Machine-learning estimates, not calculations

hexagonal Co(0001)/hexagonal CdS(0001)A interface / estimated r2SCAN+rVV10 (remark: this method failed a lab check: work of separation) / work of separation 1.7 J/m²